Pr2Dy4Zn5Bi2P7 (P-3m1) was studied in ML-r²SCAN (remark: 4f levels left out), where its estimated band gap equals 0.0 eV.

Within ML-r2SCAN+U, AlFeO$_8$V$_2$ (#12) is found to have a hole mass of 2.7 m_e.

Within ML-r2SCAN+rVV10, Fm-3m ScSb(100) on Fm-3m TiN(100), fit 2 (remark: this method failed a lab check) is found to have a work of separation of 0.9 J/m².

Within ML-r²SCAN, Ag$_5$CdP(110) surface (#123) is found to have a surface energy of 0.8 J/m2.

Within ML-r2SCAN with HSE06 band edges, a native O interstitial (O$_{i}$) in InLiMo$_2$O$_8$ (#15) (remark: further charges may be stable) is found to have a transition level above valence band (0/-1) of 2.9 eV.

Ba on Bi's site in Ba2AgBiS4 (Fmm2) (in the growth that favours it most) was studied in ML-r2SCAN with HSE06 band edges (remark: further charges may be stable), where its formation energy with Fermi level in mid gap equals 0.4 eV.

Within ML-r²SCAN, IrGa on AlGaN2(0001) is found to have an interface energy of 1.4 J/m².

Within ML-r²SCAN, Sr and Ir on each other's sites in Ir$_6$O$_{19}$Sr$_4$ (#197) (charge: 0) is found to have an energy to exchange two nearby atoms of 4.3 eV.